According to ML-r2SCAN+rVV10 with HSE06 band edges, ML ZrS₂ supported on Ni (111) (remark: this method failed a lab check) has a Φ_Bn of 0.47 eV.